| Compound | Space group | Functional | Bulk modulus [GPa] |
|---|---|---|---|
| Mn$_{3}$CoRh$_{2}$Si$_{3}$ | Amm2, no. 38 | ML-r2SCAN | 173 |